Surrogate-model predictions for real and hypothetical materials (not calculations)

At the ML-r²SCAN level, Mg15ZrZn12Cu2 (space group P6/mmm) shows an elastic stiffness C33 of 116 GPa.
At the ML-r2SCAN with HSE06 band edges level, a nitrogen-for-selenium substitution in Th2Se5 (space group Pbcn) (remark: further charges may be stable) shows a transition level ε(0/-) measured down from the CBM of 1.39 eV.